Q: What does ML-HSE06 give for the (112) surface of Ca3Zn3Ge3As4P4 (P-1) (from the bulk band edges)?
A: The ionization energy is 4.47 eV.